ML estimates for materials that may not exist (not calculations).

We ran ML-r2SCAN on tetragonal Ti3Mn2As in P4/mmm and found that its L* is 79.3. When TbTcAl in Imma is calculated with ML-r2SCAN, the ΘD is 322 K.